Within ML-r2SCAN meta-GGA, La(SeO4)Br [C2/m] is found to have a formation energy of -1.9 eV per atom.
Pm3Y5Fe5Sn4 [P-62m] was studied in ML-r2SCAN meta-GGA, where its formation energy equals -0.4 eV per atom.